{"formula": "Ge31S20Te49 glass", "xc": "ML-r2SCAN+rVV10", "remark": "a learned potential made the glass", "mean coordination number": 2.6}